amorphous Al–Hf–Si–O–N (23 at.% Al, 10.9 at.% Hf, 3.8 at.% Si, 59.2 at.% O and 3.1 at.% N) by ML-r2SCAN+rVV10 (remark: a learned potential made the glass) → Young's modulus 148 GPa
Ca2FeRh3Be12 (P4/mmm, no. 123) by ML-r2SCAN → resistivity at 300 K 21 μΩ cm
HgI2(001) grown on VB(010) by ML-r2SCAN+rVV10 (remark: this method failed a lab check) → work of separation 2.1 J/m²
Sr3AlZrTaO9 (P3m1, no. 156) by ML-r2SCAN → shear modulus 103 GPa
Ba2CrSe3 (Pnma) by ML-r2SCAN+rVV10 → bulk modulus 41 GPa
Pb3O2Br2 (Pnma, no. 62), Br self-interstitial, in the growth that favours it most by ML-r2SCAN+rVV10 with HSE06 band edges (remark: further charges may be stable) → formation energy with Fermi level in mid gap 1.7 eV
interface between La(111) and AlF3(01−12) by ML-r2SCAN+rVV10 (remark: this method failed a lab check) → work of separation 1.1 J/m²
Cu3NbTe4 (P-43m, no. 215), interstitial As, in the growth that favours it most by ML-r2SCAN+rVV10 with HSE06 band edges (remark: further charges may be stable) → formation energy with Fermi level in mid gap 2.3 eV
Ca3Mg2Ti6In2N7 (R-3m, no. 166) by ML-r2SCAN → bulk modulus 119 GPa
amorphous Hf–Lu–Si–O (24.5 at.% Hf, 6.9 at.% Lu, 3.1 at.% Si and 65.5 at.% O) by ML-r2SCAN+rVV10 (remark: a learned potential made the glass) → Young's modulus 136 GPa
InVF6 (P-31c, no. 163) by ML-GW (G₀W₀@r2SCAN) → predicted band gap 4.0 eV
Sc2Se3 (Fddd, no. 70), migration of the Sc interstitial, ion charge: 3, path: the easiest by ML-HSE06 on a learned potential's paths → migration barrier 2.1 eV
Zr3PdZn4 (Cmm2, no. 35) by ML-r2SCAN → shear modulus 45 GPa
BiV2Se4 (P-3m1, no. 164), vanadium–bismuth anti-site defect pair, charge: 0 by ML-r2SCAN → energy to exchange two nearby atoms 1.9 eV
Cs6SnS4 (P-3, no. 147) by ML-r2SCAN → hole mass 6 m_e
SrPtSb3 (Cm, no. 8), (20-1)-oriented surface by ML-r2SCAN → adsorption energy of CO by r2SCAN -0.8 eV